These notes report only estimates from a machine-learned model of what the named methods would give, not calculations or measurements. Some random noise has been added.

Q: What is the ML-r²SCAN interfacial work of separation (both surfaces relaxed, impurity retained by the one that binds it more strongly) for the Ag(001)/corundum-structured Al2O3(0001) interface after the addition of H at a dose of 5.1e14 cm^-2 (remark: not checked against measurements)? A: 0.3 J/m².
For a-Ga2O3 on Ge(001) with Bi on the Ge sublattice at the interface (remark: an idealized interface; a learned potential made the glass), we find the ML-r²SCAN interface segregation energy (lowest-energy interface site minus semiconductor bulk site) to be -0.3 eV.
Our ML-r²SCAN estimate of the work of adhesion (energy per area to part the interface into relaxed surfaces, leaving the impurity where the energy is lower) for In(101) on Al-terminated V2AlC(0001) with a sheet density of 1.1e15 C atoms per cm² between them (remark: not checked against measurements) is about 0.19 J/m².
ML-r²SCAN segregation energy (energy change on moving the dopant from inside the semiconductor to its most stable interface site) for Ag at an interstitial site at the interface between Mo3Ge (A15) and Si(110) (remark: an idealized interface): -1.9 eV.
Within ML-HSE06, the binding energy (positive if bound) for neutral pair from neutral constituents for C on Si's site next to Se on O's site in Si2N2O (Cmc21) comes to 2.1 eV.
The predicted interstitial trapping energy (energy before capture minus energy after, neutral charge states throughout) for the Mo interstitial attached to a vacancy with four Ge on neighbouring lattice sites in diamond cubic Si (No. 227), using ML-HSE06, is 2.56 eV.
For TiAl(101) deposited over a sheet density of 4.3e14 O atoms per cm² on polar orthorhombic hafnia-structured ZrO2(210) (remark: not checked against measurements), the relaxed separation work expected from ML-r²SCAN is about 1.52 J/m².
According to ML-HSE06, the sequential binding energy (energy with which the preformed neutral cluster holds one further neutral interstitial) for the Ti interstitial added to the dopant-decorated vacancy S3V in diamond cubic Si (Fd-3m, cubic) equals about 1.61 eV.
The ML-r²SCAN number for the interface segregation energy (lowest-energy interface site minus semiconductor bulk site) of Pd5In3 on Ge(001) with the B_i defect at the interface (remark: an idealized interface) is -2.8 eV.
ML-HSE06 predicts the pair binding energy (neutral defects, positive if bound) for a nearest-neighbor N_i–Nb_Si pair in silicon-I to be about 2.8 eV.
Checked the ML-r²SCAN solute segregation energy (energy with the dopant at its preferred interface site less that with it in the semiconductor) for Ga on a host lattice site at the Ge(110) face beneath a layer of ScSi (remark: an idealized interface) and got -0.5 eV.
For the bulk-to-interface transfer energy (dopant energy at the best interface site minus that in the semiconductor) of the MgGa2/Si(111) heterointerface hosting a substitutional Ge atom (remark: an idealized interface), ML-r²SCAN yields about -0.15 eV.
The ML-HSE06 functional places the interstitial detachment energy (cost of moving the added interstitial far from the cluster, all species neutral) for an interstitial vanadium atom held at a cluster of three Ga substituted next to a vacancy in Si at 2.1 eV.
The ML-r²SCAN prediction for the interfacial work of separation (both surfaces relaxed, impurity retained by the one that binds it more strongly) of Cu(001) on Si2N2O(010) with 5.8 atoms of S per square nanometre where the two meet (remark: not checked against measurements) is 0.54 J/m².
The value we adopt for the ML-r2SCAN+rVV10 interfacial work of separation (both surfaces relaxed, impurity retained by the one that binds it more strongly) of TiAl(101) in contact with CaO(001) across an interface containing Al at 0.60 monolayer coverage (remark: this method failed a lab check: a work of adhesion's change between two substrates) is about 1.0 J/m².
